Surrogate-model predictions

ML-r²SCAN+rVV10 run on Fm-3m Rb2Se(111) on a P-3m1 SnSe2(0001) substrate finished: work of separation = 0.24 J m-2
ML-r²SCAN+rVV10 run on P-42_1c Pd4S(001) on a Fm-3m CdO(100) substrate (remark: this method failed a lab check: work of separation) finished: work of separation = 1.64 J m-2